Machine-learning estimates, not calculations

At the ML-r2SCAN+rVV10 level, a nickel monoaluminide (110)/niobium pentoxide (110) (B-type pentoxide structure) stack (remark: this method failed a lab check: a work of adhesion's change between two substrates) shows a W_sep of 1 J/m^2.

According to ML-r2SCAN+rVV10, Im-3 iridium triarsenide (100)/I-42m Cu2CdGeTe4(001) has a W_sep of 0.8 J/m^2.

According to ML-r2SCAN+rVV10, I-43d Cu15Si4(110)/Fm-3m rubidium bromide (110) (remark: this method failed a lab check: work of separation) has a W_sep of 0.6 J/m^2.

According to ML-r2SCAN+rVV10, R-3m bismuth telluride (0001)/P-3m1 neodymium oxide (0001) has a W_sep of 0.3 J/m^2.

According to ML-r2SCAN+rVV10, P-3m1 Ti2O(0001) on Cmcm Nb2B3(111) has a W_sep of 4.6 J/m^2.

At the ML-r2SCAN+rVV10 level, P-3m1 titanium diselenide (0001)/P6_3/mmc lanthanum fluoride selenide (10-12) (remark: this method failed a lab check: work of separation) shows a W_sep of 0.5 J/m^2.

At the ML-r2SCAN+rVV10 level, P63/mmc Cd(0001) on P63/mmc MoSe2(0001) (remark: this method failed a lab check: work of separation) shows a W_sep of 0.5 J/m^2.

According to ML-r2SCAN+rVV10, C2/m tantalum diantimonide (001)/Pm-3m TbHg(111) has a W_sep of 2.8 J/m^2.

According to ML-r2SCAN+rVV10, Fd-3m bismuth ruthenate (100)/Pm-3m trinickel silicide (100) has a W_sep of 2.5 J/m^2.

According to ML-r2SCAN+rVV10, Cmcm zirconium disilicide (010)/P6_3mc aluminum nitride (11-20) (remark: this method failed a lab check: work of separation) has a W_sep of 3.2 J/m^2.

According to ML-r2SCAN+rVV10, Cmcm YGe3(010) on P6422 TaSi2(10-10) has a W_sep of 2.8 J/m^2.

At the ML-r2SCAN+rVV10 level, P-4m2 CdZnTe2(001) [zincblende (100)] on Fm-3m Li3Sb(110) shows a W_sep of 0.8 J/m^2.